Machine-learning estimates for known or invented materials (not calculations):

ML-r2SCAN+rVV10 run on amorphous Ti57Si18Ge15C10 oxide (remark: a learned potential made the glass) finished: average bond length = 1.804 Å